Output of a DFT surrogate (not first-principles results)

formula	symmetry	system	functional	defect formation energy [eV]
Tl2Cu2SnTe4	Fmm2	neutral Cu vacancy, Cu-rich	ML-r2SCAN+rVV10	0.12
Au$_3$Ga$_2$ intermetallic	P$\bar{3}$m1, no. 164	neutral vacant gold site, Au-rich growth conditions	ML-DFT-r2SCAN	0.33
Na$_8$Ru$_8$O$_{27}$ (sodium ruthenium oxide)	C2, no. 5	neutral vacant oxygen site, O-rich growth conditions	ML-r2SCAN+U	0.13
Hf$_4$AlN$_2$ (hafnium aluminum nitride)	P6$_3$/mmc, no. 194	neutral vacant nitrogen site, N-rich growth conditions	ML-DFT-r2SCAN	4.28
AsSn	Cmcm	neutral Sn vacancy, Sn-rich	ML-DFT-r2SCAN	1.00
Sr$_6$Hf$_2$Mg$_3$ZrS$_{15}$	P1, no. 1	neutral vacant strontium site, Sr-rich growth conditions	ML-r2SCAN+rVV10	6.93
Fe$_{11}$Ga$_{13}$O$_{32}$ (iron gallium oxide)	P$\bar{1}$, no. 2	neutral vacant oxygen site, O-rich growth conditions	ML-r2SCAN+U	4.30
SrSn$_3$ intermetallic	R$\bar{3}$m, no. 166	neutral vacant strontium site, Sr-rich growth conditions	ML-DFT-r2SCAN	2.44
Nd$_2$O$_3$ (neodymium oxide)	Ia$\bar{3}$, no. 206	neutral vacant neodymium site, Nd-rich growth conditions	ML-DFT-r2SCAN	13.25
Nb9Al8B12	P-3m1	neutral Al vacancy, Al-rich	ML-DFT-r2SCAN	0.44
Tl$_2$SrIrO$_6$ (thallium strontium iridium oxide)	C2/m, no. 12	neutral vacant iridium site, Ir-rich growth conditions	ML-DFT-r2SCAN	5.05
Ca$_2$AlO$_4$ (calcium aluminum oxide)	I4/mmm, no. 139	neutral vacant oxygen site, O-rich growth conditions	ML-DFT-r2SCAN	-0.29
Cu2HgSiSe2S2	C2	neutral S vacancy, S-rich	ML-DFT-r2SCAN	1.97
Ag2PtZn	Fm-3m	neutral Zn vacancy, Zn-rich	ML-DFT-r2SCAN	1.20
Cu3Co3Se8	R-3m	neutral Co vacancy, Co-rich	ML-r2SCAN+rVV10	2.09
Ba$_9$Bi$_2$Te$_6$ (barium bismuth telluride)	P2$_1$/c, no. 14	neutral vacant tellurium site, Te-rich growth conditions	ML-r2SCAN+rVV10	4.47
Ru4As3	Cm	neutral As vacancy, As-rich	ML-DFT-r2SCAN	2.95
Mn$_2$GaSi (manganese gallium silicide)	Cmcm, no. 63	neutral vacant silicon site, Si-rich growth conditions	ML-DFT-PBEsol	1.94
ordered Sn$_{0.5}$Si$_{0.5}$O$_2$	Cmmm, no. 65	neutral vacant tin site, Sn-rich growth conditions	ML-DFT-r2SCAN	11.03
IrSbTe	P213	neutral Ir vacancy, Ir-rich	ML-DFT-r2SCAN	3.41
La$_3$Cd$_2$Sb$_3$O$_{14}$	R$\bar{3}$m, no. 166	neutral vacant antimony site, Sb-rich growth conditions	ML-r2SCAN+U	10.79
Ag$_3$AsSe$_4$	Pmn2$_1$, no. 31	neutral vacant silver site, Ag-rich growth conditions	ML-DFT-r2SCAN	0.52
Ti	Pm$\bar{3}$n, no. 223	neutral titanium vacancy, Ti-rich growth conditions	ML-DFT-r2SCAN	2.29
SrLaMgSbO$_6$	P$\bar{1}$, no. 2	neutral vacant oxygen site, O-rich growth conditions	ML-DFT-r2SCAN	4.64